{"formula": "GaSb–Ge heterointerface, pseudomorphic on GaAs(110)", "xc": "ML-HSE06 + spin-orbit coupling", "remark": "this method failed a lab check", "hole barrier from the first layer into the second [eV]": 0.54}
{"formula": "In0.5Ga0.5As0.5P0.5–GaAs heterointerface, pseudomorphic on Si0.75Ge0.25(001)", "xc": "ML-HSE06 + spin-orbit coupling", "remark": "this method failed a lab check", "hole barrier from the first layer into the second [eV]": -0.10}